Surrogate-model predictions

LaMg3(100) grown on ScGe(111) was studied in ML-r2SCAN+rVV10, where its work of separation equals 1.58 J/m².
Ti3AlN(110) grown on HfGe2(010) was studied in ML-r2SCAN+rVV10, where its work of separation equals 3.81 J/m².
P63/mmc Sr(10-10) on P42/mnm MgF2(110) was studied in ML-r2SCAN+rVV10 (remark: this method failed a lab check: work of separation), where its work of separation equals 0.64 J/m².
ZrN(100) grown on Hf(0001) was studied in ML-r2SCAN+rVV10, where its work of separation equals 3.04 J/m².
Ti2N(210) grown on SrPd5(0001) was studied in ML-r2SCAN+rVV10, where its work of separation equals 4.55 J/m².
P6222 TaGe2(0001) on P-3m1 ZrSe2(0001) was studied in ML-r2SCAN+rVV10 (remark: this method failed a lab check: work of separation), where its work of separation equals 0.76 J/m².
Within ML-r2SCAN+rVV10, Sr2PdO3(101) grown on TiNb3O6(10-11) is found to have a work of separation of 1.2 J/m².
TiIr3(111) grown on SrF2(111) was studied in ML-r2SCAN+rVV10 (remark: this method failed a lab check: work of separation), where its work of separation equals 0.66 J/m².
Within ML-r2SCAN+rVV10, AgAuF4(100) grown on NaN3(01-12) is found to have a work of separation of 0.57 J/m².
Within ML-r2SCAN+rVV10, Fe(110) grown on Sm2O2S(0001) (remark: this method failed a lab check: work of separation) is found to have a work of separation of 1.88 J/m².
Within ML-r2SCAN+rVV10, P63/mmc Ta3AlC2(0001) on P-3m1 HfS2(0001) (remark: this method failed a lab check: work of separation) is found to have a work of separation of 1.77 J/m².
NbRu(110) grown on Pd7Se4(100) was studied in ML-r2SCAN+rVV10, where its work of separation equals 3.4 J/m².
Within ML-r2SCAN+rVV10, Ni(110) grown on Pr2O2Te(101) (remark: this method failed a lab check: work of separation) is found to have a work of separation of 1.58 J/m².
TaO2(110) grown on Sb(0001) was studied in ML-r2SCAN+rVV10, where its work of separation equals 0.51 J/m².
AgScO2(0001) grown on tetragonal ZrO2(101) was studied in ML-r2SCAN+rVV10, where its work of separation equals 0.95 J/m².
Within ML-r2SCAN+rVV10, YB12(100) grown on Ti3SiC2(0001) is found to have a work of separation of 5.15 J/m².